These calculated values have been blurred a little, so none is exact

approximate HSE06 gives a F_i interstitial beside S on the O site in monoclinic HfO2 (space group P21/c) (remark: S_O–F_i can rearrange into a lower defect; F_i can rearrange into a lower defect) a binding energy (positive if they attract) (S_O(+2) + F_i(-1) → S_O–F_i(+1)) of 1.86 eV.